Learned estimates of DFT results for real and hypothetical materials (not simulated directly).

With ML-r2SCAN+D4, we obtain for TlBiP2S6 (P2_1, monoclinic) a bulk modulus B of 21.6 GPa.
With ML-r2SCAN meta-GGA, we obtain for Mg2As2S6 (P2_1/c, monoclinic) a bulk modulus B of 31.3 GPa.
With ML-DD-RSH-CAM, we obtain for the S_Fe defect in MnFe2S4 (Pmn2_1, orthorhombic) (remark: further charges may be stable) an ε(0/+) − E_v of 0.91 eV.
With ML-r2SCAN+U, we obtain for MoGeO3 (Pnma, orthorhombic) (at a temperature of 300 K) an isotopically pure lattice thermal conductivity of 7.6 W/m-K.
With ML-r2SCAN with HSE06 band edges, we obtain for CuTe on a Si (001) substrate (remark: this method failed a lab check) an electron injection barrier of 0.37 eV.
With ML-r2SCAN meta-GGA, we obtain for the (001) surface of Fr2Mg2CdPbF10 (P-1) an IP of 5.97 eV.
With ML-HSE06 hybrid DFT, we obtain for Mg12Zn3CdTcTeSe16 (P1, triclinic) an estimated VBM–CBM gap of 2.12 eV.
Calculations on the Ag_Sc defect in discandium trisulfide (P-1, triclinic) (at the chemical potential limit most favorable to the defect) with ML-r2SCAN with HSE06 band edges (remark: further charges may be stable) yield an E_form (E_F at midgap) of 1.11 eV.